Properties predicted by machine learning for materials that may not exist (not first-principles results):

## amorphous SiO2/HfO2 with an oxide layer of 75% Li and 25% Ba
ML-r2SCAN meta-GGA results
remark: a learned potential made the glass; this method failed a lab check; the HfO2 is largely crystalline
V_t shift: -1.066 V

## K4SbAs3P8Se24 (P2_1, No. 4)
ML-r2SCAN meta-GGA results
predicted VBM–CBM gap: 1.79 eV

## Y2Si2O7 (C2/m, No. 12), neutral Y vacancy defect (Vac_Y), Y-rich regime
ML-r2SCAN meta-GGA results
formation energy E_f: 15.69 eV

## (11-21) InNiPr surface (P-62m, No. 189)
ML-r2SCAN meta-GGA results
E_ads(O) from r2SCAN: -1.81 eV

## MgSr2BaSi2O8 (P-3m1, No. 164)
ML-r²SCANh results
remark: without LO-TO splitting
top zone-centre optical mode: 1026 cm-1

## ZrLi2SiCO7 (P3, No. 143)
ML-HSE06 hybrid DFT results
predicted VBM–CBM gap: 5.56 eV

## BiVF5 (C2/c, No. 15)
ML-r²SCAN+U results
predicted VBM–CBM gap: 1.57 eV

## Sc3FeC4/AlN (0001) interface
ML-r2SCAN meta-GGA results
interface energy per unit area: 1.58 J/m^2

## BaMgAsF (P4/nmm), O on As's site
ML-HSE06 hybrid DFT results
remark: further charges may be stable
(+/0) CTL above the VBM: 2.12 eV

## Sc2W3O12 (Pba2), W on Sc's site, in the growth that favours it most
ML-r²SCAN with HSE06 band edges results
remark: further charges may be stable
formation energy for E_F in the middle of the band gap: 0.89 eV

## Co (0001) on a BaF2 (111) substrate
ML-r²SCAN+rVV10 results
remark: this method failed a lab check
work of separation: 0.55 J/m^2

## hexagonal MoS2 (0001) covered by tetragonal AgGaSe2 (110)
ML-r²SCAN+rVV10 with HSE06 band edges results
band offset VBM(film) − VBM(substrate): -0.25 eV

## (121) BaGdN3 surface (Pnma, No. 62)
ML-RPBE results
OH adsorption energy (RPBE): -1.04 eV

## (001) PtRh3V12 surface (Pmmm, No. 47)
ML-DFT (PBEsol) results
vacuum work function: 4.38 eV

## (11-22) NiGeO3 surface (P3_112, No. 151)
ML-r2SCAN meta-GGA results
E_vac − E_VBM: 6.28 eV

## pyrite-type RuTe2 (110) covered by cubic MgTe2 (100), fit 2
ML-r²SCAN+rVV10 with HSE06 band edges results
band offset VBM(film) − VBM(substrate): 0.17 eV